compound  symmetry  case  functional  remark  result
Ag6Be3Sb4Se9Te3  P21/m  -  ML-r2SCAN meta-GGA  -  formation energy -0.31 eV/atom
crystalline RuTi on amorphous ZrO2  -  -  ML-r2SCAN meta-GGA  a learned potential made the glass; this method failed a lab check  effective work function 3.83 eV
Mg4Ru3O10  Cmce  -  ML-r2SCAN meta-GGA  without LO-TO splitting  highest zone-center phonon 722 cm-1
CsBe27H22S6I6  P21/c  -  ML-r2SCAN+rVV10  -  formation energy -0.44 eV/atom
SrxPb1−xHfO3 (x = 0.5)/BaZrxTi1−xO3 (x = 0.75) interface, pseudomorphic on La0.5Y0.5Al0.25Lu0.75O3(001)  -  -  an ML model of a dielectric-dependent hybrid + SOC  this method failed a lab check  hole barrier from the first layer into the second 1.01 eV
Cs2HgSnS4  P-1  temperature: 300  ML-r2SCAN+rVV10  -  mean lattice thermal conductivity with one isotope of each element at 300 K by the Boltzmann equation in r2SCAN 0.38 W/(m K)
bilayer FeI2  -  -  ML-r2SCAN+rVV10  this method failed a lab check  work of separation 0.216 J/m²
RhO2 on a Ge (100) substrate  -  -  ML-r2SCAN with HSE06 band edges  this method failed a lab check  electron barrier 0.58 eV
Sr6Pd6P17  I-43m  -  ML-r2SCAN meta-GGA  -  plasma frequency 1.56 eV
a-Sn-In-W-Zn-O (cation ratio Sn:In:W:Zn = 71:17:8:4)  -  -  ML-r2SCAN+rVV10  a learned potential made the glass  density 6.65 g/cm³
Y8Cu7NiO20  P-1  -  ML-r2SCAN meta-GGA  without LO-TO splitting  highest zone-center phonon 637 cm-1
Pb(001) on YF3(010) (β-YF3 structure)  -  -  ML-r2SCAN+rVV10 with HSE06 band edges  -  electron barrier 3.46 eV
InxGa1−xAs (x = 0.9375)/InxAl1−xAs (x = 0.75) interface, pseudomorphic on In0.47Al0.53As(110)  -  -  ML-HSE06 + SOC  this method failed a lab check  electron barrier from the first layer into the second 0.33 eV
Cu4Te2Pd31Pt2  P21  -  ML-r2SCAN meta-GGA  -  plasma frequency 2.80 eV
Al(001) on Sr-ended SrSnO3(010) (orthorhombic perovskite structure)  -  -  ML-r2SCAN+rVV10 with HSE06 band edges  -  electron barrier -0.23 eV
MgSnSe2  Pnma  -  ML-r2SCAN+rVV10  -  hole mass 0.80 m_e